amorphous Hf₀.₆₂Ba₀.₃₈O₀.₉₉N₀.₄₂ by ML-r2SCAN (remark: a learned potential made the glass) -> static relative permittivity 17